Machine-learning estimates, not calculations

ML-predicted HSE06 predicts that Sb migration by the interstitial mechanism in ZrO2 [P42/nmc] (tetragonal, charge +3) has a migration barrier of 2.08 eV.